Estimates, from a fitted model

For each compound: ML-estimated dielectric constant ε_∞; ML-estimated bulk modulus [GPa]; ML-estimated band gap [electron-volts]
Ca0.95Cd0.05Cu3Ti4O12: 6.5, 210, 1.62
Cd0.95SeZn0.05: 6.1, 53, 1.76
TiAg2GeS4: 8.4, 52, 1.45
La2MnClO6: 4.62, 110, 2.16
orthorhombic BiH3 (No. 62): 6.7, 13, 2.27
HfBr0.75Cl0.25N: 5.1, 46, 2.92
Gd2SiCO7: 3.38, 120, 6.45
cubic SrTi4Co3O12 (No. 204): 5.9, 200, 1.80